These calculated values have been blurred a little, so none is exact

ordered Hf0.5Zr0.5O2 (Pc), C-Ta pair (CO–TaHf), atomically ordered alloy by approximate HSE => transition level (3+/−) above E_v 3.05 eV
zinc-blende boron arsenide (F-43m), La diffusing interstitially, triply positive by approximate r²SCAN (remark: r2SCAN's barrier changed by -0.31 eV from the smaller supercell to the larger, so it may not be converged in the cell's size; The final single points moved r2SCAN's barrier by +0.19 eV, so it depends on the k-points, or on which electronic state a run finds) => 3D migration barrier 1.73 eV
hafnia (Pca21), N-Ta pair (NO–TaHf) by approximate HSE => donor level (+/0) above E_v 1.61 eV
hcp titanium (P63/mmc), migration of the Ag(Ti)–V(Ti) pair by approximate r²SCAN => energy barrier for migration within the (0 0 1) plane 1 eV